compound & space group & method & direct-transition absorption onset at α = 1 × 10⁴ cm⁻¹ [eV] \\
\hline
K$_{2}$Y$_{2}$PuS$_{6}$ & #12 & ML-r2SCAN shifted to the HSE06 gap & 2.4 \\
KRhHfS$_{3}$ & #11 & ML-r2SCAN shifted to the HSE06 gap & 1.1 \\
MgV$_{3}$O$_{4}$F$_{4}$ & #6 & ML-r2SCAN+U shifted to the HSE06 gap & 2.0 \\
PtAl7F24 & P-1 & ML-r2SCAN shifted to the HSE06 gap & 4.0 \\
RbCaAl3Si5O16 & P3 & ML-r2SCAN+rVV10 shifted to the HSE06 gap & 7.5 \\
Cs$_{7}$CuPb$_{8}$ & #205 & ML-r2SCAN shifted to the HSE06 gap + spin-orbit coupling & 1.0 \\
C$_{6}$H$_{2}$ClLi$_{2}$N$_{9}$ & #1 & ML-r2SCAN+rVV10 shifted to the HSE06 gap & 3.8 \\
Sr$_{2}$La$_{6}$Ag$_{3}$TlO$_{16}$ & #12 & ML-r2SCAN shifted to the HSE06 gap & 1.6 \\